Surrogate-model predictions

ordered Hf0.5Zr0.5O2 [Pc], hafnium divacancy, chemically ordered alloy; ML-estimated HSE06; binding energy (positive if they attract) (between neutral defects) 1.47 eV
diamond cubic Si [Fd-3m], Bi on Si's site next to Cl on Si's site; ML-estimated HSE06; binding energy (positive if they attract) (Fermi level at the valence band's top) -0.05 eV
wurtzite GaN [P63mc], P on Ga's site next to Y on Ga's site; ML-HSE06; binding energy (positive if they attract) (P_Ga(+2) + Y_Ga(0) → P_Ga–Y_Ga(+2)) 0.29 eV
monoclinic ZrO2 [P2_1/c], Zr vacancy complexed with Co at an interstitial site; ML-HSE06; binding energy (positive if they attract) (v_Zr(-4) + Co_i(+1) → v_Zr–Co_i(-3)) 2.56 eV
bixbyite In2O3 [Ia-3], O-site N complexed with In-site Nb; ML-HSE06; binding energy (positive if they attract) (between neutral defects) 2.02 eV
cubic Y2O3 [Ia-3], Ta on Y's site next to interstitial Fe; ML-HSE06; binding energy (positive if they attract) (Ta_Y(+2) + Fe_i(0) → Ta_Y–Fe_i(+2)) 0.47 eV
monoclinic HfO2, Hf-site Be complexed with Hf-site Sn; ML-predicted HSE06; binding energy (positive if they attract) (between neutral defects) 0.37 eV
alpha-Al2O3, O-site N complexed with vanadium at an interstitial site; ML-HSE06; binding energy (positive if they attract) (Fermi level at mid-gap) 1.95 eV
hexagonal GeO2, Ge-site Mn complexed with a Ge vacancy; estimated HSE06; binding energy (positive if they attract) (Mn_Ge(-1) + v_Ge(-3) → Mn_Ge–v_Ge(-4)) 0.43 eV
4H-SiC, Si-site P complexed with a C vacancy; ML-HSE06; binding energy (positive if they attract) (P_Si(+1) + v_C(0) → P_Si–v_C(+1)) 1.15 eV
zinc-blende GaP [F-43m], Ga-site Ge complexed with Cr at an interstitial site; ML-estimated HSE06; binding energy (positive if they attract) (Ge_Ga(+1) + Cr_i(+1) → Ge_Ga–Cr_i(+2)) -0.35 eV
wurtzite BeO [P6_3mc], O-site N complexed with Be-site Si; ML-estimated HSE06; binding energy (positive if they attract) (Fermi level at mid-gap) 2.86 eV
α-CaF2, F-site O complexed with Ca-site Sc; ML-estimated HSE06; binding energy (positive if they attract) (O_F(0) + Sc_Ca(+1) → O_F–Sc_Ca(+1)) 0.24 eV
cubic GaAs, Ga-site Li complexed with C at an interstitial site; surrogate HSE06; binding energy (positive if they attract) (Li_Ga(0) + C_i(+2) → Li_Ga–C_i(+2)) 1.79 eV
tungstenite (WS2) [P6_3/mmc], W-site In complexed with a S interstitial; ML-HSE06; binding energy (positive if they attract) (In_W(-1) + S_i(0) → In_W–S_i(-1)) 0.23 eV
zinc-blende InP, In-site Fe complexed with Cu at an interstitial site; ML-predicted HSE06; binding energy (positive if they attract) (between neutral defects) 1.25 eV
ceria (CeO2) [Fm-3m], Ge on Ce's site next to a vacancy of O; ML-HSE06; binding energy (positive if they attract) (Ge_Ce(0) + v_O(+2) → Ge_Ce–v_O(+2)) 0.68 eV
Cu2O [Pn-3m], La on Cu's site next to N on O's site; ML-HSE06; binding energy (positive if they attract) (between neutral defects) 1.65 eV
hexagonal BN, B-site Hf complexed with B-site Hf; ML-predicted HSE06; binding energy (positive if they attract) (Fermi level at the valence band's top) -0.39 eV
diamond-cubic Ge [Fd-3m], P on Ge's site next to interstitial Cr; surrogate HSE06; binding energy (positive if they attract) (P_Ge(+1) + Cr_i(+1) → P_Ge–Cr_i(+2)) -0.19 eV
alpha-quartz SiO2, Si-site C complexed with Si-site Li; surrogate HSE06; binding energy (positive if they attract) (C_Si(0) + Li_Si(-2) → C_Si–Li_Si(-2)) 1.11 eV
hafnon (HfSiO4), Si-site B complexed with Hf-site Re; ML-predicted HSE06; binding energy (positive if they attract) (B_Si(-1) + Re_Hf(-2) → B_Si–Re_Hf(-3)) -0.53 eV
MgO [Fm-3m], O-site F complexed with O-site Te; ML-predicted HSE06; binding energy (positive if they attract) (F_O(+1) + Te_O(+4) → F_O–Te_O(+5)) -1 eV
alpha-SnO, Sn-site Na complexed with O-site S; estimated HSE06; binding energy (positive if they attract) (Na_Sn(-1) + S_O(0) → Na_Sn–S_O(-1)) 0.02 eV